RbSGeAs2 (No. 57) by ML-r2SCAN+SOC => conduction band spin splitting parameter αc 0.0000 eV Å
K2Li2BeBr6 (No. 12) by ML-r2SCAN+SOC => conduction band spin splitting parameter αc 0.0000 eV Å